Within ML-r2SCAN+rVV10, HfPtS3 in C2/m (at 300 K) is found to have a k_L (no isotope scattering) of 9.7 W/m·K. Within ML-DFT-r2SCAN, TlAlSe2 in I-42d is found to have a lattice contribution to the thermal conductivity at room temperature (directional average, single isotope per element, r2SCAN + BTE) of 0.54 W/m·K.